Calculated results with some random noise added

Task: estimate the approximate HSE06 result for Co migration by the interstitial mechanism in BN (P63/mmc) (hexagonal, charge 0, unpaired electrons: 1).
Answer: migration barrier within the (0 0 1) plane 0.46 eV

Q: What does approximate r²SCAN give for vacancy-mediated nitrogen diffusion on the selenium sublattice in zincblende ZnSe (-1 charge state)?
A: The barrier to long-range migration in three dimensions is 2.36 eV.

Task: estimate the approximate r²SCAN result for vacancy-mediated magnesium diffusion on the aluminum sublattice in corundum Al₂O₃ (-4 charge state) (remark: 1 of the search's elastic bands or relaxations gave no result, which could hide a lower path; The guest and the vacancy have formal charges of one sign, so they may repel, and be kept together only by the definition).
Answer: migration barrier within the (0 0 1) plane 2.67 eV

Q: What does approximate r²SCAN give for gallium diffusing interstitially in wurtzite BeO (+3 charge state)?
A: The migration barrier within the (0 0 1) plane is 1.89 eV.

Q: What does approximate r²SCAN give for vacancy-mediated niobium diffusion on the titanium sublattice in C54 TiSi₂?
A: The barrier to long-range migration in three dimensions is 4.78 eV.

Task: estimate the approximate HSE06 result for fluorine diffusing interstitially in zircon-type HfSiO₄ (+1 charge state).
Answer: ΔEm ([1 0 0] direction) 2.45 eV

Q: What does approximate r²SCAN give for vacancy-mediated lanthanum diffusion on the boron sublattice in zincblende BAs (-3 charge state)?
A: The barrier to long-range migration in three dimensions is 3.14 eV.

Task: estimate the approximate r²SCAN result for sodium diffusing interstitially in rhombohedral AlLaO₃ (+1 charge state).
Answer: barrier to long-range migration in three dimensions 0.86 eV